formula, space group, case, method, remark, result
In4As3P, P-43m, Si on P's site, ML-HSE06, further charges may be stable, (-/0) CTL above the VBM 0.0 eV
ordered La2ZnGa0.5Al0.5, R-3m, -, ML-r2SCAN, -, bulk modulus B0 50 GPa
Re on H-terminated diamond(001), -, -, ML-r2SCAN, -, interface energy per unit area 3.4 J m⁻²
52.7Ga2O3–47.3ZnO glass (mol%), -, -, ML-r2SCAN+rVV10, a learned potential made the glass, energy of formation -1.9 eV/atom
Cu2NiO4, I41/a, Sc_Ni, ML-r2SCAN with HSE06 band edges, further charges may be stable, (0/+) CTL above the VBM 1.7 eV
CdTi on amorphous HfO2, -, -, ML-r2SCAN, a learned potential made the glass, unrelaxed W_sep 2.1 J m⁻²
"AlGaP (Al content 68.75%)/GaAsP (P content 87.5%) interface, (001) orientation, at the in-plane lattice constant of In0.1875Ga0.8125P", -, -, ML-HSE06 with spin–orbit coupling, this method failed a lab check, conduction band lineup (second layer measured from the first layer) 0.4 eV
KLiO, Cmce, -, ML-r2SCAN, -, static relative permittivity 9
"GaPSb (Sb content 75%)/In0.8125Al0.1875As0.125P0.875 interface, (001) orientation, at the in-plane lattice constant of InP", -, -, ML-HSE06 with spin–orbit coupling, this method failed a lab check, valence band lineup (first layer measured from the second layer) 1.0 eV
ordered CoGeAs0.5P0.5, P4mm, -, ML-r2SCAN, -, estimated E_gap 0.0 eV
U3Se3I, R-3, "V_U^×, U-rich", ML-r2SCAN+rVV10, -, formation enthalpy 1.2 eV
BiSbO4, R3, -, "ML-r2SCAN, quasi-harmonic to first order", -, direction-averaged linear expansion coefficient αL(300 K) computed with the r2SCAN functional 6 ppm/°C
amorphous SiO2/HfO2 stack with an oxide layer whose cations are 75% polonium and 25% beryllium, -, -, ML-r2SCAN, a learned potential made the glass; this method failed a lab check; the HfO2 is largely crystalline, Vth shift -0.78 V
88.3SiO2–11.7Ta2O5 glass (mol%), -, -, ML-r2SCAN, a learned potential made the glass, estimated Eg including tail states 4.3 eV
"a-SiBaBON (15.5 at.% Si, 14.7 at.% Ba, 11.7 at.% B, 47.6 at.% O and 10.5 at.% N)", -, -, ML-r2SCAN+rVV10, a learned potential made the glass, modulus of elasticity in tension 52 GPa
MgBeSe2, I-42d, N on Se's site, "an ML model of the study of a defect (r2SCAN, against HSE06's band edges)", further charges may be stable, "defect formation energy for a midgap Fermi level, minimized over the allowed atomic chemical potentials 1.7 eV"